ML estimates for materials that may not exist

38.9La$_2$O$_3$–31.9TiO$_2$–29.2HfO$_2$ glass (mol%) by ML-r2SCAN+rVV10 (remark: a learned potential made the glass) → formation energy per atom -3.7 eV atom⁻¹
Si$_{0.83}$B$_{0.17}$O$_{1.668}$N$_{0.165}$ glass by ML-r2SCAN+rVV10 (remark: a learned potential made the glass) → formation energy per atom -2.7 eV atom⁻¹